Surrogate-model predictions

Crystal, Functional, Remark, Work of separation [J m⁻²]
hexagonal V2AlC (0001)/cubic Yb (100) interface, ML-r2SCAN+rVV10, -, 2.58
P63mc BeO(0001)B on C2/c CaAl4O7(100), ML-r2SCAN+rVV10, -, 1.81
cubic ZrRh3 (110)/cubic ErSb (100) interface, ML-r2SCAN+rVV10, -, 2.95
orthorhombic NiGe (001)/hexagonal Ru2B3 (10-11) interface, ML-r2SCAN+rVV10, -, 3.22
Sr(111) on WO2(100) (tugarinovite structure), ML-r2SCAN+rVV10, "this method has passed no lab check, and failed one on pairs that react", 1.74
Fm-3m LuS(100) on Im-3m Nb(100), ML-r2SCAN+rVV10, -, 2.19
fcc Cu (110)/tetragonal LaOCl (001) interface, ML-r2SCAN+rVV10, this method failed a lab check: work of separation, 0.52
hexagonal Cr2AlC (0001)/orthorhombic ScAlO3 (110) interface, ML-r2SCAN+rVV10, this method failed a lab check: work of separation, 2.02
cubic LaNi2 (110)/trigonal BaSb2O6 (10-11) interface, ML-r2SCAN+rVV10, this method failed a lab check: work of separation, 2.85
Fd-3m YRh2(110) on P-3m1 CaZn2P2(0001), ML-r2SCAN+rVV10, this method failed a lab check: work of separation, 2.34
R-3c LaCuO3(01-12) on Ia-3d Y3Al5O12(100), ML-r2SCAN+rVV10, this method failed a lab check: work of separation, 1.52
full-Heusler Co2FeAl (110)/cubic MnO (100) interface, ML-r2SCAN+rVV10, this method failed a lab check: work of separation, 1.43
cubic PtSn2 (111)/cubic VH2 (111) interface, ML-r2SCAN+rVV10, -, 1.07
P63/mmc Zr2InN(0001) on P63/mmc LiNbO2(0001), ML-r2SCAN+rVV10, this method failed a lab check: work of separation, 1.03
cubic Mo3Si (110)/monoclinic Ni3Sn4 (20-1) interface, ML-r2SCAN+rVV10, -, 3.66
tetragonal TiSb2 (101)/tetragonal BPO4 (100) interface, ML-r2SCAN+rVV10, this method failed a lab check: work of separation, 0.43
cubic TmMg (110)/L12 ThRh3 (100) interface, ML-r2SCAN+rVV10, -, 4.31
Fm-3m DyH2(110) on Fm-3m NiSi2(111), ML-r2SCAN+rVV10, -, 1.81
trigonal Ge2As2Te5 (0001)/B1 KI (100) interface, ML-r2SCAN+rVV10, -, 0.22
rhombohedral Sb2TeSe2 (0001)/monoclinic Te2O5 (001) interface, ML-r2SCAN+rVV10, -, 0.26
monoclinic MoO2 (010)/tetragonal SnO2 (101) interface, ML-r2SCAN+rVV10, this method failed a lab check: work of separation, 2.29
P21/c MoO2(010) on R-3c IrF3(0001), ML-r2SCAN+rVV10, this method failed a lab check: work of separation, 1.5
body-centered cubic Na (111)/tetragonal CsAgO (101) interface, ML-r2SCAN+rVV10, this method failed a lab check: work of separation, 0.63
tetragonal MoSi2 (001)/hexagonal MoS2 (0001) interface, ML-r2SCAN+rVV10, this method failed a lab check: work of separation, 0.5
hexagonal WC (11-20)/tetragonal Ca3BN3 (110) interface, ML-r2SCAN+rVV10, this method failed a lab check: work of separation, 2.01
hexagonal V2AlC (10-10)/orthorhombic BaPdS2 (010) interface, ML-r2SCAN+rVV10, this method failed a lab check: work of separation, 1.09
hexagonal Sc5Si3 (10-10)/C49 HfGe2 (010) interface, ML-r2SCAN+rVV10, -, 2.98
P6/mmm ThNi2(10-10) on P21/c Pt5Se4(001), ML-r2SCAN+rVV10, -, 2.71
tetragonal W2B (101)/tetragonal NiF2 (110) interface, ML-r2SCAN+rVV10, this method failed a lab check: work of separation, 1.4
I41md NbP(101) on Fm-3m BaS(100), ML-r2SCAN+rVV10, this method failed a lab check: work of separation, 0.94
orthorhombic Pt3Ge2 (101)/trigonal AgScSe2 (0001) interface, ML-r2SCAN+rVV10, this method failed a lab check: work of separation, 1.36
bcc Cs (110)/tetragonal PdHg (101) interface, ML-r2SCAN+rVV10, -, 1